{"formula": "Co4SnSe8", "sg": "F-43m", "xc": "ML-r²SCAN", "hole DOS effective mass [m0]": 9.5}
{"formula": "AlTiSiO5", "sg": "No. 58", "xc": "ML-r2SCAN+U shifted to the HSE06 gap", "predicted energy difference ΔE (absorption onset minus band gap) [eV]": 0.145}
{"formula": "Mg14NiAs", "sg": "P-6m2", "xc": "ML-r²SCAN", "opaque-surface solar absorptance α_sol [%]": 20.5}
{"formula": "GaSi8Ag5W8", "sg": "No. 1", "xc": "ML-r²SCAN", "imaginary part of the dielectric constant due to interband transitions at 3 eV": 18.8}